IrCo2 (space group I41/amd), neutral Ir monovacancy, Ir-rich by ML-DFT (r2SCAN) => defect formation energy 1.68 eV
Ba3Li2Cu4Sn3Te12 (space group P-1), substitutional Zr on the Sn site by ML-r2SCAN with HSE06 band edges (remark: further charges may be stable) => (0/−1) level relative to the valence band maximum 1.12 eV
CuVS3 (space group Pnma), vanadium self-interstitial, in the growth that favours it most by ML-r2SCAN with HSE06 band edges (remark: further charges may be stable) => ΔHf (EF = E_VBM + Eg/2) 1.22 eV
rhodium, Ag at infinite dilution by ML-DFT (r2SCAN) => enthalpy of dissolution of the solute from its elemental form 1.13 eV
Rb6Zn2CuAu9 (space group C2/m) by ML-DFT (r2SCAN) => predicted energy band gap 0.00 eV
interface of In0.5Al0.5As0.75Sb0.25 with ZnxMg1−xSe (x = 0.1875), coherently strained to (001)-oriented InP by ML-HSE06+SOC (remark: this method failed a lab check) => conduction band offset ΔEc (positive if lower in the first layer) 0.26 eV
Sr3CuGe8O16 (space group R3) by ML-DFT (r2SCAN) => predicted energy band gap 1.25 eV
two-layer TaNi2S2 by ML-r2SCAN+rVV10 (remark: this method failed a lab check) => interfacial work of separation 0.379 J/m²